ML-r2SCAN gives Li₂PtAl₂ in R-3m an enthalpy of formation of -0.7 eV/atom. ML-r2SCAN gives TlReO₃ in Pm-3m an enthalpy of formation of -1.3 eV/atom. ML-r2SCAN predicts that AuSbS3 in Pmmm has an enthalpy of formation of -0.1 eV/atom. ML-r2SCAN gives Ni₂GaGe in P2₁ an enthalpy of formation of -0.3 eV/atom. ML-r2SCAN gives V₅Co₃Ru₃W in P2/m an enthalpy of formation of -0.2 eV/atom. ML-r²SCAN+rVV10 gives Sc₃Bi₉Te₄ in P1 an enthalpy of formation of -0.5 eV/atom. ML-r2SCAN gives Fe₂Co₂BeAs₂ in I4/m an enthalpy of formation of 0.0 eV/atom. ML-r2SCAN predicts that Fe₂AsGa in P4/mmm has an enthalpy of formation of 0.1 eV/atom. ML-r²SCAN+U predicts that Cu₄Co₃AlO₈ in P6₃/mmc has an enthalpy of formation of -1.4 eV/atom. ML-r²SCAN+rVV10 gives Ac9Po8F11 in P21 an enthalpy of formation of -3.2 eV/atom. ML-r2SCAN predicts that K2SrY3Al11Si6 in P4mm has an enthalpy of formation of -0.3 eV/atom. ML-r2SCAN gives Y4ZrIr5 in P4/mmm an enthalpy of formation of -0.9 eV/atom. ML-r²SCAN+U predicts that SrCa₂(O₂)₃ in C2/c has an enthalpy of formation of -2.2 eV/atom. ML-r2SCAN gives Ti5O3N4 in C2 an enthalpy of formation of -2.4 eV/atom. ML-r2SCAN predicts that Pu₂Nb₅Ru₆C in Immm has an enthalpy of formation of -0.3 eV/atom. ML-r2SCAN predicts that KBa₃TaO₆ in R-3c has an enthalpy of formation of -3.0 eV/atom.